{"compound": "Cd3Sr3Sb2AsCl3", "space_group": "Cc", "method": "ML-r²SCAN+rVV10", "hole effective mass m_p* [m0]": 0.53}
{"compound": "C14H14ClN3O2", "space_group": "P21", "method": "ML-r²SCAN+rVV10", "hole effective mass m_p* [m0]": 9.6}
{"compound": "Ba2ScAlS5", "space_group": "C2", "method": "ML-r²SCAN+rVV10", "hole effective mass m_p* [m0]": 1.22}
{"compound": "Sr4TaNbN6", "space_group": "P212121", "method": "ML-r²SCAN+rVV10", "hole effective mass m_p* [m0]": 7.1}
{"compound": "Be2CuP2N5", "space_group": "Cmc21", "method": "ML-r²SCAN+rVV10", "hole effective mass m_p* [m0]": 1.86}
{"compound": "Fe5NiTePd2O16", "space_group": "Cmcm", "method": "ML-r²SCAN+U", "hole effective mass m_p* [m0]": 3.04}
{"compound": "C13H14O3Te2", "space_group": "P21", "method": "ML-r²SCAN+rVV10", "hole effective mass m_p* [m0]": 4.1}
{"compound": "HfAg2Se2S", "space_group": "Cmc21", "method": "ML-r²SCAN+rVV10", "hole effective mass m_p* [m0]": 1.12}